Estimates from a network trained on simulations for possibly hypothetical materials (not first-principles results)

We ran an ML model of a dielectric-dependent hybrid with spin–orbit coupling on β-Al1.25In0.25Ga0.5O3/β-Al0.25Ga1.75O3 on β-In0.25Ga1.75O3(010) (remark: this method failed a lab check) and found that its VBO (β-Al1.25In0.25Ga0.5O3 relative to β-Al0.25Ga1.75O3) is -0.19 eV.
When amorphous In7Se81Te12 is calculated with ML-r2SCAN+rVV10 (remark: a learned potential made the glass), the per-atom formation energy is 0.00 eV/atom.
We ran ML-r²SCAN on the (01-18) surface of Mg4PdV3 in R-3m and found that its workfunction is 3.81 eV.
When LaSc2O5 in Pbam is calculated with ML-r2SCAN+U and HSE06, the static dielectric constant ε_0 is 19.1.
We ran ML-r²SCAN on a (011) slab of SnPb3S4 in P2_1 and found that its specific surface energy is 0.23 J m⁻².
When a-SiO2 with a PbLu overlayer is calculated with ML-r²SCAN (remark: a learned potential made the glass), the work of separation W_sep without relaxation is 0.93 J m⁻².
When Ba(110) on AlN(10−10) (wurtzite structure) is calculated with ML-r2SCAN+rVV10 (remark: this method failed a lab check), the work of separation W_sep is 1.47 J m⁻².
When Si(110) contacted by Rh2Sn is calculated with ML-r2SCAN with HSE06 band edges (remark: this method failed a lab check), the electron barrier height is 0.63 eV.
When a P substitutional on S in TaTlS3 in Pnma is calculated with ML-HSE (remark: further charges may be stable), the E(-/0) - E_VBM is 0.39 eV.
When a Mg interstitial defect in CdCu2GeTe2Se2 in C2 is calculated with an ML model of the study of a defect (r2SCAN+rVV10, against HSE06's band edges) (remark: further charges may be stable), the defect formation energy E_f (E_F at midgap, most favorable chemical potentials) is 2.25 eV.
When Ag2MnZr4YSe5 in Cmcm is calculated with ML-r²SCAN, the estimated bandgap is 0.00 eV.
When amorphous Sb42As21Sn13Te24 is calculated with ML-r2SCAN+rVV10 (remark: a learned potential made the glass), the modulus of elasticity in tension is 30.0 GPa.
When Mg4RbSb3 in P4/mmm is calculated with ML-r2SCAN+rVV10, the CBM effective mass is 0.35 m_0.
When MgBiO3 in R3 is calculated with ML-r²SCAN, the hole mass is 4.2 m_0.
We ran ML-r2SCAN+rVV10 on Sc2YNa3Se6 in C2/m and found that its hole mass is 0.66 m_0.
When a-Al2O3 with a Ba3W overlayer is calculated with ML-r²SCAN (remark: a learned potential made the glass), the work of separation W_sep without relaxation is 2.41 J m⁻².
When an In antisite on the Ca site in In2Ca3P4 in C2/c is calculated with ML-r2SCAN+rVV10 with HSE06 band edges (remark: further charges may be stable), the E(0/+) - E_VBM is 0.75 eV.
We ran ML-r2SCAN with HSE06 band edges on a N substitutional on Se in RhSbSe in P2_13 (in the growth limit that most favours this defect) (remark: further charges may be stable) and found that its defect formation enthalpy with the Fermi energy at midgap is 3.83 eV.
When NdTeO3Br in P-1 (temperature: 300) is calculated with ML-r²SCAN, the average LTC at room temperature excluding isotope scattering, from r2SCAN Boltzmann transport calculations is 1.28 W/mK.
We ran ML-r²SCAN on crystalline VWN2 on amorphous SiO2 (remark: a learned potential made the glass; this method failed a lab check) and found that its Φ_m,eff is 3.87 eV.
When Cs3AsTe3 in C2/m is calculated with ML-r2SCAN+rVV10, quasi-harmonic to first order, the r²SCAN orientation-averaged coefficient of linear thermal expansion at room temperature is 29.0 ppm/°C.
We ran ML-r2SCAN+rVV10 with HSE06 band edges on the interface between Pd(111) and rutile-structured ZnF2(110) and found that its electron barrier height is 1.90 eV.
When In2AsP(110) contacted by YGe is calculated with ML-r²SCAN, the interface energy is -0.40 J m⁻².
We ran ML-r²SCAN on a (001) slab of Au2GdSi2 in I4/mmm and found that its workfunction is 4.33 eV.